Estimates, from a fitted model

Each compound, then its ML-estimated total thermal conductivity [W/(m K)]
NaCdP: 2.43
tetragonal SrFPbAsSe$_3$ [P4/nmm, tetragonal]: 0.59
BiSbS3: 0.79
Nb0.92Zr0.08As: 6.1
KLaGe$_{0.3}$Ti$_{1.7}$O$_6$: 1.68
LiAlF4 [I41/a]: 6.0
Al$_{0.12}$V$_{0.88}$Ge$_2$: 5.4
La$_2$CoIr$_{0.62}$Ti$_{0.38}$O$_6$: 2.10
Ca2.97Fe0.03Al2Si3O12H0.28: 6.0
ZrCoAs: 7.8
Fe$_2$Ca$_3$SeH$_6$O$_8$F$_8$: 1.80
Mg$_5$La$_3$O$_9$F: 3.04
Ag$_3$CoP$_7$: 1.66
PdTbSb: 2.16
monoclinic LuYbErLaSi$_4$O$_{14}$ [C2/m, monoclinic]: 3.59
AgSe$_2$: 5.9
ZrI4: 0.75
K$_3$B$_2$I$_6$Cl$_3$: 0.52
PrKCl$_4$: 1.07
KEr(WO4)2: 2.92
tetragonal Y$_2$Te [I4$_1$/amd, tetragonal]: 6.3
Cu3NbS2.7Se1.3: 2.87
Hf$_{0.95}$Zr$_{0.05}$SiO$_4$: 10.8
CrSc$_2$SbO$_7$: 5.7